Machine-learning estimates for real and hypothetical materials (not first-principles results):

Ti2Zn in I4/mmm, #139, (001) face
functional: ML-DFT (PBEsol)
surface energy γ: 1.90 J m⁻²

Rh24Ba5 in I-43m, (110) surface
functional: ML-r2SCAN meta-GGA
surface energy γ: 1.33 J m⁻²

KAgHfSe3 in Cmcm, #63, (130) face
functional: ML-r2SCAN meta-GGA
surface energy γ: 0.32 J m⁻²

GeIrTe in P21/c, #14, (010) face
functional: ML-r2SCAN meta-GGA
surface energy γ: 1.18 J m⁻²